Crystal, Symmetry, Method, CIE L*
Sr₂Pd₄SbBi₃, "P-4m2, #115", ML-r2SCAN+rVV10, 72.6
PtZn₂SiN, "P4/mmm, #123", ML-r2SCAN+rVV10, 70.9
CuH, "Pmma, #51", ML-r²SCAN, 70.6
CuRhTi₃, "Cmcm, #63", ML-r²SCAN, 80.4
Au₂LaSr, "P4/mmm, #123", ML-r²SCAN, 78.9
Sc₄Lu₆AsS₁₀, "F-43m, #216", ML-r²SCAN, 53.1
Pt₃Sr₂As₅, "Ima2, #46", ML-r²SCAN, 72.0
Ga₅AuMg, "P4/mmm, #123", ML-r²SCAN, 91.2
Ga₂IrRu, "P4/mmm, #123", ML-r²SCAN, 69.6
InCa₃Sb, "Fd-3m, #227", ML-r2SCAN+rVV10, 68.3
W₅Mo₂Zn₉Zr₆, "P3, #143", ML-r²SCAN, 79.2
SnPt₄Sr₂As₃, "P-4m2, #115", ML-r²SCAN, 74.8
Mn₅Si, "Fm-3m, #225", ML-r²SCAN, 75.3
Bi₂CdCa, "P4/nmm, #129", ML-r2SCAN+rVV10, 75.7
CoCrCaAs₂, "I-4m2, #119", ML-r²SCAN, 69.7
U2PN2, P-3m1, ML-r²SCAN, 70.0